Estimates, from a fitted model

# ML-estimated bulk modulus [gigapascals]; ML-estimated volume per atom [Å³]; ML-estimated α_L [10⁻⁶/K]
YSi12Os4 189 14.58 7.7
ZnIn1.92Al0.08Se4 39.0 26.7 9.3
LaO3Tb 143 15.37 9.6
TlTe2Fe 25.0 28.7 17.1
YbHf2Sb2 86 23.8 11.0
TmPS4 43.7 22.5 11.4
SnGe2 (P6/mmm) 67 25.1 8.3
Rh2TmB2C 216 11.95 6.9